A fitted model's guesses for known or invented materials (not calculations).

## PbSnO3/LaScO3 heterojunction, pseudomorphic on BiScO3(001)
an ML model of a dielectric-dependent hybrid with spin–orbit coupling results
remark: this method failed a lab check
valence band offset (PbSnO3 relative to LaScO3): 0.6 eV

## BiAlO3/Sr0.5Ca0.5Zr0.5Ti0.5O3 heterojunction, pseudomorphic on LaScO3(001)
an ML model of a dielectric-dependent hybrid with spin–orbit coupling results
remark: this method failed a lab check
valence band offset (BiAlO3 relative to Sr0.5Ca0.5Zr0.5Ti0.5O3): 0.8 eV

## K0.5Na0.5Ta0.5Sb0.5O3/LaScO3 on KNbO3(001)
an ML model of a dielectric-dependent hybrid with spin–orbit coupling results
remark: this method failed a lab check
valence band offset (K0.5Na0.5Ta0.5Sb0.5O3 relative to LaScO3): -0.5 eV

## β-AlGaO3/β-AlIn0.5Ga0.5O3 on β-Al0.75In0.25GaO3(010)
an ML model of a dielectric-dependent hybrid with spin–orbit coupling results
remark: this method failed a lab check
valence band offset (β-AlGaO3 relative to β-AlIn0.5Ga0.5O3): 0.0 eV

## AgNbO3/LaGaO3 heterojunction, pseudomorphic on LaAl0.75In0.25O3(001)
an ML model of a dielectric-dependent hybrid with spin–orbit coupling results
remark: this method failed a lab check
valence band offset (AgNbO3 relative to LaGaO3): 1.1 eV

## LaYO3/LaAl0.25Lu0.75O3 heterojunction, pseudomorphic on YScO3(001)
an ML model of a dielectric-dependent hybrid with spin–orbit coupling results
remark: this method failed a lab check
valence band offset (LaYO3 relative to LaAl0.25Lu0.75O3): -0.4 eV

## β-Al0.5Ga1.5O3/β-AlIn0.5Ga0.5O3 heterojunction, pseudomorphic on β-Ga2O3(−201)
an ML model of a dielectric-dependent hybrid with spin–orbit coupling results
remark: this method failed a lab check
valence band offset (β-Al0.5Ga1.5O3 relative to β-AlIn0.5Ga0.5O3): -0.3 eV

## Ba0.5Sr0.5HfO3/CaZrO3 heterojunction, pseudomorphic on NaTaO3(001)
an ML model of a dielectric-dependent hybrid with spin–orbit coupling results
remark: this method failed a lab check
valence band offset (Ba0.5Sr0.5HfO3 relative to CaZrO3): 0.0 eV